Estimates from a network trained on simulations for materials that may not exist (not simulated directly)

We ran ML-r²SCAN+rVV10 with HSE06 band edges on Rh(111)/LiGaO2(100) and found that its electron injection barrier is 2.04 eV.
When a-Si30.3Ge3O66.7 is calculated with ML-r²SCAN+rVV10 (remark: a learned potential made the glass), the E-modulus is 66 GPa.
When AgBe2AlS4 in Pc is calculated with ML-r²SCAN and r²SCAN+rVV10, the optical dielectric constant is 5.24.
We ran ML-HSE06 on a substitutional Pd impurity at the B site (Pd_B) in Li6Ho(BO3)3 in P2_1/c (remark: further charges may be stable; 4f levels left out) and found that its (1+/0) donor level above the valence band is 2.03 eV.